| formula | symmetry | system | theory | remark | result |
|---|---|---|---|---|---|
| HfZn₂/InAlP₂ (001) Schottky contact | - | - | ML-r2SCAN with HSE06 band edges | this method failed a lab check | Schottky barrier height for electrons 1.01 eV |
| cubic TaN (100) on a cubic PtP₂ (100) substrate | - | - | ML-r2SCAN+rVV10 | this method failed a lab check | ideal work of separation (W_sep) 2.30 J/m^2 |
| Ta3Mn on amorphous Al2O3 | - | - | ML-r2SCAN | a learned potential made the glass; this method failed a lab check | Φ_m,eff 3.90 eV |
| Ca3GeS4 | R3m | neutral S vacancy, S-rich | ML-r2SCAN+rVV10 | - | formation energy E_f 3.84 eV |